Neural-network predictions for real and hypothetical materials (not first-principles results):

When amorphous Ge68As9Sn4Al19 is calculated with ML-r2SCAN+rVV10 (remark: a learned potential made the glass), the Young's modulus of elasticity is 83 GPa.
When the Hf3Rh5/GaAs(110) contact is calculated with ML-r2SCAN, the γ_int is 0.82 J/m².
When a (11-20) slab of TiV8Mo3 (space group P3m1, trigonal) is calculated with ML-r2SCAN, the work function is 3.93 eV.
We ran ML-HSE06 with spin–orbit coupling on Al0.625Ga0.375As/GaAs0.8125P0.1875 on InAs(001) (remark: this method failed a lab check) and found that its valence band step from the second layer to the first layer is -0.30 eV.
We ran ML-r2SCAN with HSE06's shift on amorphous 60ZrO2–22SiO2–18HfO2 (mol%) (remark: a learned potential made the glass; this method failed a lab check) and found that its estimated Tauc band gap is 5.31 eV.
We ran an ML model of a dielectric-dependent hybrid with spin–orbit coupling on β-Al1.5In0.25Ga0.25O3/β-AlIn0.5Ga0.5O3 on β-Al0.25In0.25Ga1.5O3(010) (remark: this method failed a lab check) and found that its valence band step from the second layer to the first layer is -0.12 eV.
We ran ML-HSE06 on a Mg-for-Cd substitution in CdSnAsP (space group I2_12_12_1, orthorhombic) (remark: further charges may be stable) and found that its (0/−1) thermodynamic transition level above the valence band edge is 1.34 eV.
We ran ML-RPBE on a (11-20) slab of Er6MnSb2 (space group P-62m, hexagonal) and found that its DFT (RPBE) adsorption energy for N* is -2.64 eV.
We ran ML-r2SCAN on Nb8C3O2 (space group P4_2/m, tetragonal) and found that its bulk modulus B0 is 246 GPa.
When Li3Ga2BiS6 (space group R-3m, rhombohedral) is calculated with ML-r2SCAN, the bulk modulus B0 is 50.6 GPa.
We ran ML-HSE06 on NH4In(HPO3)2 (space group P6_3mc, hexagonal) and found that its high-frequency relative permittivity is 2.50.
When Cs2RbLuH6 (space group Amm2) is calculated with ML-r2SCAN, the electron band mass is 0.71 m0.
When Al3Sc(111) on Ti-terminated PbTiO3(100) is calculated with ML-r2SCAN+rVV10 with HSE06 band edges, the barrier height ΦBn is 0.39 eV.
We ran ML-r2SCAN+rVV10 on amorphous Ni67Lu33 oxide (remark: a learned potential made the glass) and found that its formation energy is -2.35 eV/atom.
We ran ML-r2SCAN+D4 on a (101) slab of BaCu4Te2 (space group Cmmm, orthorhombic) and found that its work function is 3.64 eV.
We ran ML-HSE06 on a P-site vacancy in chalcopyrite cadmium silicon phosphide (remark: further charges may be stable) and found that its (+1/0) thermodynamic transition level above the valence band edge is 0.87 eV.